Crystal, Symmetry, Method, Bulk modulus [GPa]
Nb4VGaGe2, I4/mcm, ML-DFT (r2SCAN), 183
Cs2NaSbBr6, Fm-3m, ML-r2SCAN+rVV10, 20.1
Ra2Zn7F18, P-1, ML-DFT (r2SCAN), 79
Ca2La2Ru, P4/mmm, ML-DFT (r2SCAN), 30.3
Li2ThIr2, I4/mmm, ML-DFT (r2SCAN), 95
Ca3RhC4, C2/m, ML-DFT (r2SCAN), 73
KRbLiIn4Ru, R3m, ML-DFT (r2SCAN), 20.6
TaNb6Sb, Amm2, ML-DFT (r2SCAN), 179
LaCaPd4Si4, Pmma, ML-DFT (r2SCAN), 120
YAgZn3, Cmcm, ML-DFT (r2SCAN), 84
Sr6Zr2SnO10S2, P-1, ML-DFT (r2SCAN), 106
Pt11V, Immm, ML-DFT (r2SCAN), 270